{"compound": "Mn16V7CoO32", "space_group": "Cm", "method": "ML-r²SCANh", "estimated bandgap [eV]": 1.45}
{"compound": "non-crystalline (Ti0.73Ge0.27)O2", "method": "ML-r²SCAN+rVV10", "remark": "a learned potential made the glass", "ρ [g/cm3]": 3.94}
{"compound": "Sn2SrLi2Te4", "space_group": "R-3m", "method": "ML-r²SCAN+rVV10", "static k value": 49.0}
{"compound": "Ta3O", "space_group": "C2/m", "system": "(010) surface", "method": "ML-r²SCAN", "γ_surf [J/m2]": 2.12}
{"compound": "Ag (111)/Ca2PI (10-14), coincidence cell 2", "method": "ML-r²SCAN+rVV10", "remark": "this method failed a lab check", "ideal work of separation (W_sep) [J/m2]": 0.89}
{"compound": "Ti(0001) on MgAl2O4(001) (spinel structure)", "method": "ML-r²SCAN+rVV10", "remark": "this method failed a lab check", "separation work [J/m2]": 1.48}
{"compound": "non-crystalline Hf-Si-Y-O (cation ratio Hf:Si:Y = 36:34:30)", "method": "ML-r²SCAN+rVV10", "remark": "a learned potential made the glass", "elastic modulus [GPa]": 108}
{"compound": "Nb3Gd", "space_group": "P63/mmc", "method": "ML-PBEsol", "formation energy per atom [eV atom⁻¹]": 0.12}